Output of a DFT surrogate for known or invented materials (not simulated directly).

We ran ML-r2SCAN+rVV10 with HSE06 band edges on a P21/m TiS3(001)/F-43m InP(100) stack and found that its valence-band offset (film minus the substrate) is -0.5 eV.
When an I4/mmm Ba3In2O6(001)/C2/c LuNbO4(110) stack is calculated with ML-r2SCAN+rVV10 with HSE06 band edges, the valence-band offset (film minus the substrate) is 0.7 eV.
When a Pa-3 MgSe2(100)/R-3m NaTmS2(10-14) stack is calculated with ML-r2SCAN+rVV10 with HSE06 band edges (remark: 4f levels left out), the valence-band offset (film minus the substrate) is 0.5 eV.
We ran ML-r2SCAN+rVV10 with HSE06 band edges on a Cm AlGa3N4(010) [wurtzite (11-20)]/Fm-3m LiBr(100) stack and found that its valence-band offset (film minus the substrate) is 0.9 eV.
When a Fm-3m MgO(100)/Pna21 CdP2(100) stack is calculated with ML-r2SCAN+rVV10 with HSE06 band edges, the valence-band offset (film minus the substrate) is -2.0 eV.
When a P42/mmc PtS(001)/F-43m AlAs(110) stack is calculated with ML-r2SCAN+rVV10 with HSE06 band edges, the valence-band offset (film minus the substrate) is 0.0 eV.
When a F-43m CdSe(111)A/P63mc CdS(10-10) stack is calculated with ML-r2SCAN+rVV10 with HSE06 band edges, the valence-band offset (film minus the substrate) is 0.6 eV.
We ran ML-r2SCAN+rVV10 with HSE06 band edges on Fd-3m ZnAl2O4(100) on Fm-3m CaS(100) and found that its valence-band offset (film minus the substrate) is -2.0 eV.
When R-3c NdAlO3(01-12) on Pnma SrCaGe(100) is calculated with ML-r2SCAN+rVV10 with HSE06 band edges (remark: 4f levels left out), the valence-band offset (film minus the substrate) is -3.4 eV.
We ran ML-r2SCAN+rVV10 with HSE06 band edges on a R-3m CdCl2(0001)/P-3m1 AgScSe2(10-10) stack and found that its valence-band offset (film minus the substrate) is -3.1 eV.
When a P4/nmm SnO(001)/Pnma SrZnO2(101) stack is calculated with ML-r2SCAN+rVV10 with HSE06 band edges, the valence-band offset (film minus the substrate) is 1.1 eV.
When Pnma SrCO3(100) on P31c Si3N4(10-10) is calculated with ML-r2SCAN+rVV10 with HSE06 band edges, the valence-band offset (film minus the substrate) is -1.7 eV.
When a P-3m1 Ag2BaS2(10-11)/Pmn21 Cu2HgSiSe4(010) stack is calculated with ML-r2SCAN+rVV10 with HSE06 band edges, the valence-band offset (film minus the substrate) is 0.2 eV.
When a P21/c ZrO2(11-1)/P2/c InTaO4(11-1) stack, lattice match 3 is calculated with ML-r2SCAN+rVV10 with HSE06 band edges, the valence-band offset (film minus the substrate) is 0.4 eV.
When a R-3 BaSnF6(10-10)/R-3c LaAlO3(01-12) stack is calculated with ML-r2SCAN+rVV10 with HSE06 band edges, the valence-band offset (film minus the substrate) is -4.5 eV.
We ran ML-r2SCAN+rVV10 with HSE06 band edges on P41212 SiO2(001) on Fm-3m PbTe(100), fit 2 and found that its valence-band offset (film minus the substrate) is -3.8 eV.
When a Cmc21 Si2N2O(110)/R-3m KLaTe2(0001) stack is calculated with ML-r2SCAN+rVV10 with HSE06 band edges, the valence-band offset (film minus the substrate) is -2.8 eV.
When a P63mc PbI2(0001) [4H polytype]/Fm-3m SrF2(111) stack is calculated with ML-r2SCAN+rVV10 with HSE06 band edges, the valence-band offset (film minus the substrate) is 2.8 eV.
When a P-3m1 SrMg2As2(10-11)/F-43m CdTe(110) stack is calculated with ML-r2SCAN+rVV10 with HSE06 band edges, the valence-band offset (film minus the substrate) is 0.4 eV.
We ran ML-r2SCAN+rVV10 with HSE06 band edges on a Pnma YCuS2(100)/R-3m RbLaO2(10-14) stack and found that its valence-band offset (film minus the substrate) is 0.8 eV.
When P63/mmc InSe(0001) on I4/mcm Ba3SiO5(001), fit 3 is calculated with ML-r2SCAN+rVV10 with HSE06 band edges, the valence-band offset (film minus the substrate) is -0.6 eV.
We ran ML-r2SCAN+rVV10 with HSE06 band edges on a R-3m LiRhO2(10-14)/R-3m Ba2NF(10-14) stack and found that its valence-band offset (film minus the substrate) is -0.5 eV.
We ran ML-r2SCAN+rVV10 with HSE06 band edges on P42/nmc HfO2(001) on P21/m ZrSe3(001) and found that its valence-band offset (film minus the substrate) is -2.7 eV.
When a P-3m1 La2O2Se(0001)/R-3 Zn2SiO4(21-31) stack, lattice match 2 is calculated with ML-r2SCAN+rVV10 with HSE06 band edges, the valence-band offset (film minus the substrate) is 2.3 eV.